Estimated by a model fitted to DFT

monoclinic HfO2, one Lu atom in place of a host Hf atom paired with Ni at an interstitial site at nearest-neighbour distance
functional: surrogate HSE06
remark: shallow levels aren't counted
location of ε(0/-1) above the valence band edge: 3.55 eV